According to ML-r2SCAN+rVV10, Zr39.8La1.7O11.1N47.4 glass (remark: a learned potential made the glass) has an elastic modulus of 151 GPa.
At the ML-HSE level, tetragonal ZrSb4O12 (space group No. 139) shows a predicted Eg of 3.06 eV.
According to ML-r²SCAN, orthorhombic Ta2NbGe (space group No. 63) has a predicted Eg of 0.00 eV.
According to ML-HSE, tetragonal NaEuSeO4 (space group No. 82) has a predicted Eg of 1.81 eV.